Machine-learning estimates, not calculations

- Al(100) on SrGeTeO$_6$(11$\bar{2}$2): ML-r²SCAN+rVV10 (remark: this method failed a lab check: work of separation) work of separation 1.91 J m⁻²
- Nb$_3$Pt(111) on Pd$_2$Si(10$\bar{1}$0): ML-r²SCAN+rVV10 work of separation 4.24 J m⁻²